crystal	symmetry	case	theory	remark	result
InSi2Te7Pd16Rh2	I212121	-	ML-r2SCAN	-	E_form -0.41 eV atom⁻¹
Sn(100)/ZnF2(110) contact	-	-	ML-r2SCAN+rVV10 with HSE06 band edges	this method failed a lab check	E_c − E_F at the interface 0.95 eV
ZrO2-terminated BaZrO3(001) covered by Ag(001)	-	-	ML-r2SCAN+rVV10	this method failed a lab check	work of interfacial separation per unit area 0.88 J/m2
spinel-type MoLi2O4	-	neutral Mo vacancy, under molybdenum-rich conditions	ML-r2SCAN	-	formation energy 12.49 eV